Learned estimates of DFT results for materials that may not exist.

Sc3Sb2 (Pnma) by ML-DFT (r2SCAN) => imaginary part of the relative permittivity at 633 nm 11.1
FeAsPd8Rh3 (P4/mmm) by ML-DFT (r2SCAN) => imaginary part of the relative permittivity at 633 nm 26.3